ML-HSE06 predicts that hexagonal Be19SiN10S2 (P63/mmc, no. 194) has an ε∞ of 5.44.
ML-r2SCAN+rVV10 gives triclinic BiCuCsCl3F3 (P-1, no. 2) a mh* of 7.6 m0.
ML-r2SCAN predicts that tetragonal Cd2MgSb2 (P42/nmc, no. 137) has an estimated band gap Eg of 0.34 eV.
ML-r2SCAN+U gives orthorhombic OsFeO4 (Pnc2, no. 30) (remark: without LO-TO splitting) a maximum zone-center phonon frequency (no LO-TO splitting) of 765 cm^-1.
ML-r2SCAN+rVV10 predicts that amorphous Ti71Fe29 oxide (remark: a learned potential made the glass) has a volumetric mass density of 4.21 g cm⁻³.
ML-r2SCAN+rVV10 predicts that MoP (10-10) on top of AlInN2 (100) [wurtzite (11-20)] (remark: this method failed a lab check) has an interfacial work of separation of 2.00 J/m2.
ML-r2SCAN+rVV10 gives the monolayer ZrSe3/RuO2 (110) interface an unrelaxed separation energy per unit area of 0.57 J/m2.
ML-r2SCAN gives a-SiO2/a-HfO2 (oxide layer: 50% Ge + 50% Ca) (remark: a learned potential made the glass; this method failed a lab check; the HfO2 is largely crystalline) a change in threshold voltage of -0.468 V.